A fitted model's guesses for known or invented materials.

Q: What does ML-DFT (r2SCAN) give for the Ru3In–amorphous Al2O3 interface (remark: a learned potential made the glass; this method failed a lab check)?
A: The eWF is 4.23 eV.

Q: What does ML-r²SCAN+rVV10 with HSE06 band edges give for P63/mmc Cd (10-11) on top of P-3m1 Ag2BaS2 (0001), coincidence cell 2 (remark: this method failed a lab check)?
A: The Schottky barrier to the conduction band is 0.56 eV.